Estimates, from a fitted model

For each compound: ML-estimated band gap energy [eV]; ML-estimated average atomic volume [Å³]; ML-estimated high-frequency dielectric constant
Cs2CdS2 (Ibam, #72), 3.5 34 3.9
Ba6LaB3S12, 3.2 26 4.8
NaPr3S5, 2.4 23 6.5
Cu0.92Zn0.08Bi2O4, 1.7 15.0 5.7
TlZnPO, 1.2 19.0 9
SmBSeO2, 3.3 18.8 4.0
GaLiGe2S3Se3, 2.8 24 5.6
Ca2FeIO3, 2.0 16.8 4.4
Ba1.98Sr0.02GaSe4, 2.1 30 5.6
SnSiS3, 2.6 24 6.6
Zn2SnSiAs4 (I-4), 1.3 23 11
Cs2Rb3PtF9, 3.4 20 2.1
Cu3TeSe3Cl0.25O0.75, 1.0 21 10
Rb6BaTl2PbCl16, 2.8 32 2.9
Mg0.7Ag3Te2Au0.3, 0.79 24 11
Ca2Sb2Zn, 0.71 28 11